{"formula": "amorphous Si₃₇.₈Zr₂.₉Sr₁.₃O₈.₇N₄₉.₃", "xc": "ML-r²SCAN+rVV10", "remark": "a learned potential made the glass", "density [g/cm³]": 3.26}